Output of a DFT surrogate for known or invented materials.

film of rhombohedral InSe(0001) on tetragonal SnO2(100) by ML-r2SCAN+rVV10 → interface dipole Δ -0.58 eV